Estimates for ideal, clean interfaces

1. BaMoO3 (110) on a Bi2Al4O9 (100) substrate: surrogate r²SCAN+rVV10 (remark: this method failed a lab check: work of separation) ideal work of separation (W_sep) 1.2 J/m²
2. CdCl2 (0001) on a Ga2Te5 (121) substrate: surrogate r²SCAN+rVV10 ideal work of separation (W_sep) 0.2 J/m²
3. TaSi2 (10-11) on a VNi3 (001) substrate: surrogate r²SCAN+rVV10 ideal work of separation (W_sep) 4.8 J/m²
4. TiW (100) [bcc (100)] on a FePt (001) substrate: surrogate r²SCAN+rVV10 ideal work of separation (W_sep) 5.2 J/m²
5. AuZn (100) on an Y2Ti2O7 (100) substrate: surrogate r²SCAN+rVV10 (remark: this method failed a lab check: work of separation) ideal work of separation (W_sep) 1.2 J/m²
6. C2/m TaTe2(20-1) on Fm-3m PbSe(110): surrogate r²SCAN+rVV10 (remark: this method failed a lab check: work of separation) ideal work of separation (W_sep) 0.4 J/m²
7. GaN (11−20)/W (110) interface: surrogate r²SCAN+rVV10 (remark: this method failed its lab check) separation work 3.1 J/m²
8. Pnnm NiSb2(010) on Pm-3m TbMg(100): surrogate r²SCAN+rVV10 ideal work of separation (W_sep) 2.7 J/m²
9. P63/mmc Mg(10-10) on Cmcm InBr(010): surrogate r²SCAN+rVV10 (remark: this method failed a lab check: work of separation) ideal work of separation (W_sep) 0.5 J/m²
10. TiTe2 (0001) on a TaP (103) substrate: surrogate r²SCAN+rVV10 ideal work of separation (W_sep) 0.5 J/m²
11. Pd (110) on a Nb3Au (110) substrate: surrogate r²SCAN+rVV10 ideal work of separation (W_sep) 5.1 J/m²
12. YSi (111) on a cubic CuI (110) substrate: surrogate r²SCAN+rVV10 (remark: this method failed a lab check: work of separation) ideal work of separation (W_sep) 1.1 J/m²
13. Cr3C (010) on a NbAs2 (001) substrate: surrogate r²SCAN+rVV10 ideal work of separation (W_sep) 4.8 J/m²
14. TiGa3 (101) on a Nb5N6 (10-12) substrate: surrogate r²SCAN+rVV10 ideal work of separation (W_sep) 2.9 J/m²
15. Nb3Au (100) on an AlInN2 (110) [wurtzite (10-10)] substrate: surrogate r²SCAN+rVV10 (remark: this method failed a lab check: work of separation) ideal work of separation (W_sep) 3.3 J/m²
16. V2B3 (010) on a Bi2Te2Se (0001) substrate: surrogate r²SCAN+rVV10 (remark: this method failed a lab check: work of separation) ideal work of separation (W_sep) 1.8 J/m²
17. BaSnO3 (100) on a Li2Se (110) substrate: surrogate r²SCAN+rVV10 ideal work of separation (W_sep) 1.3 J/m²
18. Ta2N (0001) on a Co2FeAl (111) substrate: surrogate r²SCAN+rVV10 ideal work of separation (W_sep) 5.5 J/m²
19. TiIr3 (111) on an Os (10-11) substrate: surrogate r²SCAN+rVV10 ideal work of separation (W_sep) 6.3 J/m²
20. P6/mmm LaCu2(0001) on Pm-3m FeRh(111): surrogate r²SCAN+rVV10 ideal work of separation (W_sep) 3.6 J/m²
21. R-3m HgIn(01-12) on P21/m V2O5(001): surrogate r²SCAN+rVV10 (remark: this method failed a lab check: work of separation) ideal work of separation (W_sep) 0.9 J/m²
22. Pnma SnSe(100) on P42/mnm GeO2(100): surrogate r²SCAN+rVV10 ideal work of separation (W_sep) 0.3 J/m²
23. Nb (110) on a K2PdCl4 (100) substrate: surrogate r²SCAN+rVV10 (remark: this method failed a lab check: work of separation) ideal work of separation (W_sep) 1.9 J/m²
24. Fd-3m Bi2Ir2O7(100) on P42/mnm RuIn3(001): surrogate r²SCAN+rVV10 (remark: this method failed a lab check: work of separation) ideal work of separation (W_sep) 3 J/m²
25. Mg3Sb2 (01-11) on a SrAgP (10-10) substrate: surrogate r²SCAN+rVV10 ideal work of separation (W_sep) 1.3 J/m²
26. P-6m2 WC(11-20) on Cmcm DyCl3(021): surrogate r²SCAN+rVV10 (remark: this method failed a lab check: work of separation) ideal work of separation (W_sep) 0.9 J/m²
27. HfH2 (112) on a NbC (100) substrate: surrogate r²SCAN+rVV10 ideal work of separation (W_sep) 2.9 J/m²
28. ZrTe3 (001) on an Ag (111) substrate: surrogate r²SCAN+rVV10 ideal work of separation (W_sep) 0.9 J/m²
29. TiSe (10-10) on a K2S (111) substrate: surrogate r²SCAN+rVV10 (remark: this method failed a lab check: work of separation) ideal work of separation (W_sep) 0.2 J/m²
30. P4/mmm FeNi(101) on Pnnm OsP2(001): surrogate r²SCAN+rVV10 (remark: this method failed a lab check: work of separation) ideal work of separation (W_sep) 3.5 J/m²
31. Ti3Al (0001) on a fcc Co (100) substrate: surrogate r²SCAN+rVV10 ideal work of separation (W_sep) 5.2 J/m²
32. Fm-3m Ir(100) on P42/mnm GeO2(101): surrogate r²SCAN+rVV10 (remark: this method failed a lab check: work of separation) ideal work of separation (W_sep) 2.3 J/m²